Values estimated by a neural network for possibly hypothetical materials.

We ran ML-r²SCAN on Si0.84B0.16OxNy glass (N/(N+O) = 0.51) (remark: a learned potential made the glass) and found that its ε(0) is 5.8.
We ran ML-r²SCAN on BaO-SiO2 glass (44 mol% SiO2, balance BaO) (remark: a learned potential made the glass) and found that its ε(0) is 12.